Estimates only: a machine-learned model predicted what each named method would give, and no value below is a calculation or measurement. Some random noise has been added.

With estimated HSE06, the pair binding strength (energy by which the neutral pair lies below its separate neutral constituents) for O at an interstitial site next to a single C atom replacing Si in SiGe (F-43m) is 0.19 eV.
[estimated HSE06] The pairing energy (isolated neutral defects minus neutral pair, positive if bound) for SiGe (F-43m) with a single La atom replacing Ge sitting right next to B substituting for Si is 0.68 eV.
The estimated HSE06 prediction for the sequential binding energy (energy with which the preformed neutral cluster holds one further neutral interstitial) of the Li_i defect held at a vacancy decorated with four C on adjacent substitutional sites in Ge (Fd-3m) is about 2.9 eV.
Estimated HSE06 puts the pair dissociation energy (energy needed to split the neutral pair into isolated neutral defects) for a single Ni interstitial and one Li atom in place of a host Si atom side by side in SiGe, ordered as zinc blende (the real alloy is random) at 2.14 eV.
